Surrogate-model predictions

{"formula": "Mo3Ge(100)/SnTe(110)", "xc": "ML-predicted r2SCAN+rVV10", "remark": "this method failed a lab check: work of separation", "separation work [J/m^2]": 2.25}
{"formula": "PdHg(111)/TaIr3(100)", "xc": "ML-predicted r2SCAN+rVV10", "separation work [J/m^2]": 3.83}
{"formula": "Mo(110) coating on δ-MoN-structured MoN(10−10)", "xc": "ML-predicted r2SCAN+rVV10", "remark": "this method has passed no lab check, and failed one on pairs that react", "ideal work of separation (W_sep) [J/m^2]": 4}
{"formula": "MnIr(112)/YScO3(110)", "xc": "ML-predicted r2SCAN+rVV10", "remark": "this method failed a lab check: work of separation", "separation work [J/m^2]": 1.69}